Estimated by a model fitted to DFT

| Compound | System | Theory | Remark | Transition level ε(2+/3+) measured down from the CBM [eV] |
|---|---|---|---|---|
| m-hafnium(IV) oxide | substitutional Ta on the Hf site paired with Cr at an interstitial site ($\mathrm{Ta_{Hf}}$–$\mathrm{Cr_{i}}$) | ML-HSE06 hybrid DFT | shallow levels aren't counted | 3.11 |